Calculated results with some random noise added

B1 MgO, nearest-neighbor Na_Mg–Sc_Mg pair
functional: approximate HSE06 hybrid DFT
remark: at or just beyond a band edge in HSE06
acceptor level (0/-) above Ev: 6.5 eV

alpha-Al₂O₃, nearest-neighbor Ga_Al–Oᵢ pair
functional: approximate HSE06 hybrid DFT
transition level (0/2-) above Ev: 3.79 eV

diamond (C), O_C
functional: approximate HSE06 hybrid DFT
acceptor level (0/-) above Ev: 3.45 eV

argutite (GeO₂), nearest-neighbor N_O–Si_Ge pair
functional: approximate HSE06 hybrid DFT
remark: N_O–Si_Ge(+4) has rearranged away from the named sites
transition level (4+/0) above Ev: 0.6 eV

hexagonal La₂O₃ (P3̄m1, no. 164), nearest-neighbor Zr_La–V_O pair
functional: approximate HSE06 hybrid DFT
double donor level (2+/+) above Ev: 3.68 eV

indium gallium zinc oxide InGaZnO₄ (P2/m, no. 10), N_O, an ordered alloy
functional: approximate HSE06 hybrid DFT
acceptor level (0/-) above Ev: 2.22 eV

4H-SiC (P63mc), O on C's site next to O on C's site
functional: approximate HSE06 hybrid DFT
transition level (2+/0) above Ev: 2.58 eV

bixbyite In₂O₃ (Ia3̄, no. 206), nearest-neighbor Mg_In–Si_In pair
functional: approximate HSE06 hybrid DFT
remark: the host may rearrange around Mg_In–Si_In(+2)
double donor level (2+/+) above Ev: 1.08 eV